ScRh/3C-SiC(001) | ML-r2SCAN with HSE06 band edges (remark: this method failed a lab check) | Schottky barrier height for electrons: 0.4 eV